Cr$_{2}$Nb (Fd-3m, No. 227); ML-r2SCAN; plasma frequency: 3.99 eV
a-AsSbTeS (atomic ratio As:Sb:Te:S = 16:17:55:12); ML-r2SCAN+D3 (remark: a learned potential made the glass); form. energy: 0.03 eV per atom
Be2Nb2Cd2Se4S5 (I-42d); ML-r2SCAN+rVV10; shear modulus of elasticity: 16.5 GPa
YNbPt2Sn2 (Pmn21); ML-r2SCAN; effective mass of a hole (m*$_{h}$): 0.85 mₑ
C$_{4}$H$_{4}$AgF$_{4}$N$_{2}$SrO (Cmce, No. 64); ML-r2SCAN and r2SCAN+rVV10; total (electronic + ionic) dielectric constant: 6.15
Al0.5625Ga0.4375As/AlAs0.5625P0.4375 on In0.75Al0.25As(001); ML-HSE06 with spin–orbit coupling (remark: this method failed a lab check); CBO (AlAs$_{0.5625}$P$_{0.4375}$ − Al$_{0.5625}$Ga$_{0.4375}$As): -0.25 eV
Li6HF5 (C2/m); ML-r2SCAN; effective mass of a hole (m*$_{h}$): 4.1 mₑ
ScZr$_{11}$ (P6/mmm, No. 191); ML-r2SCAN; bulk modulus B: 92 GPa
Cd$_{2}$Ge$_{3}$N$_{6}$Zn (I-42d, No. 122), N on the Ge site; ML-r2SCAN with HSE06 band edges (remark: further charges may be stable); (0/1−) level relative to the valence band maximum: 2.31 eV
Ti$_{2}$GaC(0001)/BaZnF$_{4}$(010) Schottky contact; ML-r2SCAN+rVV10 with HSE06 band edges (remark: this method failed a lab check); n-type Schottky barrier: 0.74 eV
Cs$_{2}$TeCl$_{6}$(110)/AlF$_{3}$(01-12) interface; ML-r2SCAN+rVV10 (remark: this method failed a lab check); ideal work of separation (W$_{sep}$): 0.41 J/m²
Ba$_{2}$Ce$_{4}$O$_{12}$PaPu (P-1, No. 2); ML-r2SCAN+U; effective mass of a hole (m*$_{h}$): 33 mₑ
NiSc$_{2}$Si (Amm2, No. 38); ML-r2SCAN+rVV10; shear modulus of elasticity: 51 GPa
La$_{3}$O$_{6}$Y (P2$_{1}$/m, No. 11); ML-r2SCAN; electronic part of the relative permittivity (ε$_{el}$): 4.30
Cu$_{6}$La$_{4}$MnSe$_{10}$(1 -1 3) surface (P-1, No. 2), from the bulk band edges; ML-HSE06; ionization potential (IP): 5.13 eV
Ag$_{4}$Si$_{2}$Y (Cmmm, No. 65), migration of the Y interstitial, path: the easiest; ML-r2SCAN on a learned potential's paths; activation energy for migration: 1.23 eV